This document contains no calculations or measurements, only machine-learned estimates of what each named method would give. Some random noise has been added.

Note on Al(111)/Hf-ended HfB2(0001) (aluminium diboride structure) with 3.4e14 atoms/cm² of B between film and substrate (remark: not checked against measurements): film-substrate work of separation (including relaxation, with the impurity remaining on the surface where it is more stable) with estimated r2SCAN is 3.8 J/m2.
Entry for zircon-type ZrSiO4(100) covered first with H at 3.4 atoms per nm² and then with Ir(001) (remark: this method failed a lab check: a work of adhesion's change between two substrates): estimated r2SCAN+rVV10 work of separation after relaxation = 0.9 J/m2.
With exchange and correlation described by estimated r2SCAN, the relaxed work of separation (impurity left on the energetically preferred surface) for NiAl(110) on TaN(110) (rock salt structure) with 7.3 Mn atoms per square nanometre trapped beneath the film (remark: not checked against measurements) is about 3.5 J/m2.
When an overlayer of Sb(0001) on S-ended 211 MAX-type Ti2SC(0001) with H at 1.43 monolayer coverage at the buried interface (remark: this method has passed no lab check, and failed one on pairs that react) is treated with estimated r2SCAN+rVV10, the work of separation (relaxed, with the impurity staying on whichever surface gives the lower energy) is 0.41 J/m².
The predicted interfacial work of separation (both surfaces relaxed, impurity retained by the one that binds it more strongly) for Sn(100) on Ga-ended Ti2GaC(0001) (211 MAX structure) with Cl at an areal density of 4.1 nm^-2 where the two meet (remark: this method has passed no lab check, and failed one on pairs that react), using estimated r2SCAN+rVV10, is about 0.70 J/m².
Based on estimated r2SCAN+rVV10, the relaxed work of adhesion for a layer of Os(0001) on a substrate of ReB2(11-20) (rhenium diboride structure) with S at a dose of 1.3e15 cm^-2 sandwiched between them (remark: this method has passed no lab check, and failed one on pairs that react) is estimated at 3.10 J/m2.
With estimated r2SCAN+rVV10, the interfacial work of separation for the Ru(0001)/TaN(11-20) (ε-TaN structure) stack with 3/4 ML of C between the layers (remark: this method has passed no lab check, and failed one on pairs that react) is 2.0 J/m2.
Property: relaxed separation work (lower of the values for leaving the impurity on the film or on the substrate); system: the Al(001)-on-ζ-Fe2N-type Mo2C(110) interface carrying 6.7e14 atoms/cm² of O (remark: this method has passed no lab check, and failed one on pairs that react); estimated r2SCAN+rVV10 value: 2.76 J/m².
The relaxed interfacial work of separation for CuZn(110) on Zr-ended 211 MAX-type Zr2SnC(0001) with 8.2 N atoms per square nanometre trapped beneath the film (remark: this method has passed no lab check, and failed one on pairs that react), according to estimated r2SCAN+rVV10, is 2.09 J/m².
